# Neural-network predictions for possibly hypothetical materials

[ML-r2SCAN meta-GGA] Mn2GaSi (space group P312, No. 149): predicted band-gap energy = 0.00 eV
[ML-r2SCAN meta-GGA] CsLaGa2Sn2Ru4 (space group P1, No. 1): predicted band-gap energy = 0.00 eV
[ML-r2SCAN meta-GGA] Ra2Sr3Sb2O13 (space group R-3m, No. 166): predicted band-gap energy = 2.68 eV
[ML-r2SCAN meta-GGA] YMn2Al2C (space group P4/mmm): predicted band-gap energy = 0.00 eV